Properties predicted by machine learning for materials that may not exist (not simulated directly):

We ran ML-r2SCAN+rVV10 shifted to the HSE06 gap on C19H15BrO2 in P-1, #2 and found that its limiting efficiency of a 0.5-micrometre-thick solar cell based on the direct absorption spectrum is 1 %.
When TiPt5Zn2 in P4/mmm, #123 is calculated with ML-r2SCAN meta-GGA, the Young's modulus (Y) is 236 GPa.